Estimates, from a fitted model

Columns: ML-estimated band gap energy [electron-volts]; ML-estimated thermal conductivity [W/(cm K)]; ML-estimated Debye temperature Θ_D [kelvin]; ML-estimated heat of formation [eV/atom]; ML-estimated dielectric constant
Mg1.98Be0.02Ge, 0.68 0.055 480 -0.36 21
Al0.02In0.98P, 1.43 0.264 300 -0.36 12
Nb3Sb4CO12, 2.51 0.0150 310 -1.98 37
K4Mo2AuSeCl13, 1.74 0.00495 160 -1.42 7.4
Ge0.8In0.2Te, 0.60 0.0097 190 -0.24 80
TeH3O7, 3.58 0.0231 290 -0.53 5.9
RhGe0.94Se1.06, 0.99 0.085 380 -0.56 27
Bi2Ca3O9Te, 2.86 0.0123 370 -2.16 24
In0.95Ga0.05P, 1.43 0.226 310 -0.35 13
BaGeHgS4, 3.12 0.0074 200 -1.04 12
Ba8Al10Tb12O41, 5.42 0.0238 470 -3.62 16
Ba1.2Sr0.8NiO6H6, 3.81 0.0188 340 -1.69 12
K0.0204Li0.9996ZnO2, 3.42 0.070 490 -1.76 9
Ag3CdGa15Te25, 1.08 0.0137 190 -0.42 12
Gd0.8La0.2FeO3, 2.17 0.0370 470 -2.84 30
InAs0.59Sb0.41, 0.13 0.077 220 -0.22 16
NdYO3, 5.39 0.0253 450 -3.84 22
K4PbSe3, 1.91 0.0100 160 -1.10 10
HgSb6S7.8Se0.2I4 (space group P-1, triclinic), 1.78 0.0064 150 -0.30 50
Sn0.7Ge0.3Se, 0.92 0.0088 190 -0.42 29
Tl4PbCl6, 3.25 0.00317 120 -1.10 31
K1.4Rb0.6TiO3, 4.23 0.0165 340 -2.67 11
Ca5Tl2Ge2C2O16, 3.58 0.0169 380 -2.31 13
Ti0.25Li0.75C0.96, 1.18 0.186 740 -0.30 15
Tb5F1.6Br6.4, 0.94 0.0119 180 -2.19 9
SrCd2WSe5, 1.75 0.0079 180 -0.88 13
TiAg4S4, 1.64 0.00437 190 -0.55 10
SbBr4.92Cl0.08, 2.20 0.0069 110 -0.48 6.0
C0.8Pd0.2O2, 2.52 0.0471 300 -1.13 4.4
Gd3.32In0.68S6, 2.15 0.0110 270 -2.05 20
YTe3Se4, 0.65 0.069 170 -0.64 27
Eu2ZnSe3, 2.14 0.0127 210 -1.80 12